1. CaLaPd4Ga2 [P-6m2]: ML-r2SCAN highest plasma frequency 5.7 eV
2. Cu2GeSe3 [Imm2]: ML-r2SCAN resistivity times mean free path 158 ×10⁻¹⁶ Ω m²